These calculated values have been blurred a little, so none is exact

{"formula": "4H-SiC", "case": "complex of substitutional Sc on the Si sublattice and Si substituting for C", "xc": "approximate HSE06", "0/-1 ionization level above the VBM [eV]": 1.32}
{"formula": "monoclinic HfO2", "sg": "P21/c", "case": "La_Hf-N_O pair", "xc": "approximate HSE06", "remark": "the host may rearrange around La_Hf–N_O(+3)", "binding energy of the +3 complex [eV]": 1.1}
{"formula": "θ-Al2O3", "case": "nearest-neighbor pair of an O vacancy and a vacancy on the Al site", "xc": "approximate HSE06", "reaction energy gain for v_Al(-1) + v_O(+2) → v_Al–v_O(+1) [eV]": 2.89}